{"compound": "trigonal FrAl(SO4)2", "space_group": "P-3, #147", "method": "ML-r²SCAN", "formation energy [eV per atom]": -2.1}
{"compound": "tetragonal SiNi5PbSe3", "space_group": "I4/mmm, #139", "method": "ML-r²SCAN", "formation energy [eV per atom]": -0.3}
{"compound": "hexagonal Sc3MnGa3CoO14", "space_group": "P-6m2, #187", "method": "ML-r²SCAN", "formation energy [eV per atom]": -2.4}
{"compound": "trigonal GaGeS3", "space_group": "P-31m, #162", "method": "ML-r2SCAN+rVV10", "formation energy [eV per atom]": -0.5}
{"compound": "tetragonal Sr4LaIn5", "space_group": "P4/mmm, #123", "method": "ML-r²SCAN", "formation energy [eV per atom]": -0.6}
{"compound": "triclinic Li2BaCr2Se5", "space_group": "P1, #1", "method": "ML-r²SCAN", "formation energy [eV per atom]": -1.3}
{"compound": "rhombohedral GaMgBe7", "space_group": "R-3m, #166", "method": "ML-r²SCAN", "formation energy [eV per atom]": 0.0}
{"compound": "rhombohedral Ca4PtAg2", "space_group": "R-3m, #166", "method": "ML-r²SCAN", "formation energy [eV per atom]": -0.4}
{"compound": "ZrNb3Zn4Co3Pd5", "space_group": "Pnma", "method": "ML-r²SCAN", "formation energy [eV per atom]": -0.3}
{"compound": "triclinic Ag2BeSnSeS3", "space_group": "P1, #1", "method": "ML-HSE06+D3", "formation energy [eV per atom]": -0.5}
{"compound": "LiGd4RhO8", "space_group": "Cmmm", "method": "ML-r²SCAN", "formation energy [eV per atom]": -3.0}
{"compound": "tetragonal Pu2Zr2CoHg2Bi5", "space_group": "P4/mmm, #123", "method": "ML-r²SCAN", "formation energy [eV per atom]": -0.4}
{"compound": "SrBiSe2F", "space_group": "Pmn21", "method": "ML-r2SCAN+rVV10", "formation energy [eV per atom]": -2.0}
{"compound": "triclinic K3Na(SO3)2", "space_group": "P-1, #2", "method": "ML-r²SCAN", "formation energy [eV per atom]": -1.9}
{"compound": "orthorhombic Ca2PuO4", "space_group": "Pbam, #55", "method": "ML-r²SCAN", "formation energy [eV per atom]": -3.3}
{"compound": "LaW2AsO9", "space_group": "C2/c", "method": "ML-r²SCAN", "formation energy [eV per atom]": -2.5}